# Learned estimates of DFT results (not simulated directly)

Rb2BaUTe4 (P2/m) was studied in ML-r2SCAN+rVV10 and r2SCAN, where its hole polaron mass equals 1.7 m_e.

NaScW2O8 (C2) was studied in ML-DFT (r2SCAN), where its electron polaron mass equals 11 m_e.

Within ML-DFT (r2SCAN), PdCuGa2Zn3Y4Ba (C2) is found to have a unscreened plasma energy of free electrons of 2.6 eV.

Within ML-DFT (r2SCAN), InAuP2 (C2/m) is found to have a lowest plasmon of 15 eV.